crystal, space group, case, theory, remark, result
ordered Al0.5Ga0.5S, F-43m, "(110)-oriented surface, from the bulk band edges", ML-hybrid DFT (HSE06), -, ionization energy 5.9 eV
Ir3LiO4Br2, Amm2, -, ML-DFT (r2SCAN), -, enthalpy of formation -0.9 eV/atom
molybdenum ditelluride (0001) [P6_3/mmc]/dimolybdenum carbide (010) [Pbcn], -, -, ML-r²SCAN+rVV10, this method failed a lab check, work of separation 1.4 J/m²
BaC3P3O9NH10, P-1, -, ML-DFT (r2SCAN), -, hole effective mass mh* 13 m0
TaSr3O5, Amm2, -, ML-DFT (r2SCAN), -, predicted band gap 0.0 eV
Ti6Co2CuRu3O22, Cm, "(001) surface, from the bulk band edges", ML-hybrid DFT (HSE06), -, ionization energy 6.9 eV
CdBa3Sb2O9, P-3m1, (01-13)-oriented surface, ML-r²SCAN+rVV10, -, surface formation energy 1.3 J/m²
HgCu2SiSe4, Pmn2_1, Mn substituting for Cu, ML-r²SCAN with HSE06 band edges, further charges may be stable, (+/0) level relative to the valence band maximum 1.0 eV
BaThCo2Cl10, P-1, -, ML-r²SCAN+U+rVV10, -, hole effective mass mh* 12 m0
amorphous Zr68La32, -, -, ML-DFT (r2SCAN), a learned potential made the glass; the modulus is about 15% above a fully relaxed glass's, Young's modulus E 42 GPa
Ta2Ni2O7, C2/m, Fe substituting for Ni, ML-r²SCAN with HSE06 band edges, further charges may be stable, (+/0) level relative to the valence band maximum 2.9 eV
CaTlNaS3, R3, -, ML-DFT (r2SCAN), -, electron band mass 0.4 m0
C5H8NO8PSr2, P-1, -, ML-r²SCAN+rVV10, -, B0 40 GPa
LiV(NO4)F, P-1, -, ML-r²SCAN+U and HSE06, -, optical dielectric constant 2.9
Lu2IBr5, F222, (011) surface, ML-DFT (r2SCAN), -, ionization energy 7.2 eV
Sr3Li4Cu2Se4S2, Cmce, -, ML-DFT (r2SCAN), -, electron band mass 0.4 m0
Au4W6NbTaSr3, R-3m, -, ML-DFT (r2SCAN), -, enthalpy of formation -0.1 eV/atom
CeKGeSe4, P2_1, -, ML-r²SCAN+rVV10, -, "Tr(κL)/3 of the isotopically pure material at 300 K (BTE, r2SCAN functional) 0.7 W/m-K"
ScH2 on CdSe(0001), -, -, ML-DFT (r2SCAN), -, γ_int -0.9 J/m²
Li4NBr, P4/mmm, "(101) surface, from the bulk band edges", ML-hybrid DFT (HSE06), -, ionization energy 3.8 eV
amorphous N64Si36 oxynitride with 50% N, -, -, ML-DFT (r2SCAN), a learned potential made the glass, static dielectric constant 6.6
IrCo3Te8, C2/m, -, ML-r²SCAN+rVV10, -, G 24 GPa
BaCu2Sb2, I4/mmm, "Cu and Sb on each other's sites, charge: 0", ML-DFT (r2SCAN), -, E_f (close antisite pair) 1.7 eV
LaHfBrF6, Pnma, -, ML-DFT (r2SCAN), -, enthalpy of formation -3.9 eV/atom
SeBi, Pnma, -, "ML-r²SCAN, quasi-harmonic to first order", -, direction-averaged linear expansion coefficient αL(300 K) computed with the r2SCAN functional 19 ppm/°C
ErKO2, R-3m, N substituting for O, ML-r²SCAN with HSE06 band edges, further charges may be stable; 4f levels left out, (0/-) level relative to the valence band maximum 2.5 eV
Bi2AlAu, I-42d, (211)-oriented surface, ML-r²SCAN+rVV10, -, surface formation energy 0.5 J/m²
La2Pt2Pd, C2/c, (110) surface, ML-RPBE, -, RPBE adsorption energy of N -0.2 eV
SnCuLa3Se7, P6_3, "Fe substituting for Sn, at the chemical potential limit most favorable to the defect", ML-r²SCAN+rVV10 with HSE06 band edges, further charges may be stable, defect formation energy E^f for a mid-gap Fermi level 0.2 eV
CaHgTe2, I-42d, "(102)-oriented surface, from the bulk band edges", ML-r²SCAN+rVV10, -, ionization energy 5.5 eV
Fe6Ta5, Cmmm, -, ML-DFT (r2SCAN), -, electron-phonon resistivity at 300 K 58 μΩ-cm
amorphous Co49Nb32B19 oxide, -, -, ML-DFT (r2SCAN), a learned potential made the glass, static dielectric constant 14